Mn2TiS4 in C2/m, neutral S vacancy, S-rich by ML-r2SCAN+rVV10 → formation energy E_f 2.54 eV
non-crystalline TiO2-La2O3-Al2O3 (molar ratio 80.2:17.4:2.4) by ML-r2SCAN (remark: a learned potential made the glass) → ε(0) 26.8
Hf(0001) bonded to NiGe(111) by ML-r2SCAN+rVV10 (remark: this method failed a lab check) → reversible work per unit area to separate the interface into two free surfaces 3.81 J/m²
copper arsenide (Cu2As) in I4/mmm by ML-r2SCAN → E_f 0.06 eV/atom
Na2In7 in Cm, (010) surface by ML-r2SCAN → work function Φ 3.65 eV
orthorhombic KAuO2(011)/trigonal GeO2(10-10) interface by ML-r2SCAN+rVV10 with HSE06 band edges → ΔE_v (film relative to the substrate) 2.17 eV
HfZrSb2N6 in R3c, carriers: holes by ML-HSE06 with spin-orbit coupling where it matters, averaged at 300 K → avg. m_h* at the HSE06 level 1.19 m0
Sr3GeO in Pnma, Ir on Ge's site by ML-HSE06 (remark: further charges may be stable) → acceptor level (-1/0) above E_v 0.49 eV
Sc2BeSi in P21/m, (10-1) surface by ML-RPBE → DFT-RPBE OOH adsorption energy 1.92 eV
Mg3H4O in Cmcm by ML-r2SCAN+rVV10 → electron band mass 0.59 m0
FrRbLi2S2 in R-3 by ML-r2SCAN+rVV10 → electron band mass 0.33 m0
Sr3Ge2O7 in Pbcn by ML-r2SCAN → electronic part of the relative permittivity at the r²SCAN level 3.15
Cu3Ta on a-ZrO2, with 4.5 O/nm² at the interface by ML-r2SCAN (remark: a learned potential made the glass) → unrelaxed W_ad 3.15 J/m²
cubic RuGe(100)/orthorhombic RuP2(101) interface by ML-r2SCAN+rVV10 with HSE06 band edges → ΔE_v (film relative to the substrate) 0.28 eV
non-crystalline Si0.55Al0.45O1.02N0.5 by ML-r2SCAN+rVV10 (remark: a learned potential made the glass) → mass density ρ_m 2.87 g/cm3
Nd2AlZn5Cu3Pb in C2/m, Pb and Zn on each other's sites, charge: 0 by ML-r2SCAN → antisite pair formation energy (nearby sites) 0.47 eV
intermetallic LiTa3Os4 (0001) in R-3m by ML-r2SCAN → work function Φ 3.74 eV
amorphous SiO2/HfO2 with an oxide layer of 75% Nb and 25% Cs by ML-r2SCAN (remark: a learned potential made the glass; this method failed a lab check; the HfO2 is largely crystalline) → ΔV_th -0.782 V
zirconium chromium cobalt antimonide (ZrCrCo4Sb3) in P2/m by ML-LDA → shear modulus 62 GPa
Bi2Te3IrS12 in P-1 by ML-r2SCAN+rVV10 → E_f -0.12 eV/atom
PtBi2 in contact with InP(100) by ML-r2SCAN with HSE06 band edges (remark: this method failed a lab check) → E_c − E_F at the interface 0.50 eV
Al0.5625Ga0.4375As/ZnS0.1875Se0.8125 heterojunction, coherently strained to (001)-oriented GaAs by ML-HSE06 + spin-orbit coupling (remark: this method failed a lab check) → ΔE_c (second layer relative to the first layer) -0.33 eV
Rb2NaAs3O9 in P213 by ML-r2SCAN → electronic part of the relative permittivity at the r²SCAN level 2.45
KNbTeO6 in P-31c by ML-r2SCANh → static dielectric constant 10.2